ML estimates for possibly hypothetical materials:

cubic Li2Se(111) covered by trigonal MgBr2(0001) by ML-r2SCAN+rVV10 (remark: this method failed a lab check) => work of interfacial separation 0.20 J/m²
orthorhombic Sr2Ta2O7(010) covered by face-centered cubic Au(111), coincidence cell 2 by ML-r2SCAN+rVV10 (remark: this method failed a lab check) => work of interfacial separation 0.61 J/m²
orthorhombic Cu2ZnSiS4(010) covered by face-centered cubic Au(111) by ML-r2SCAN+rVV10 (remark: this method failed a lab check) => work of interfacial separation 0.82 J/m²
rhombohedral RbNdO2(10-14) covered by orthorhombic GeSe(100) by ML-r2SCAN+rVV10 (remark: this method failed a lab check) => work of interfacial separation 0.65 J/m²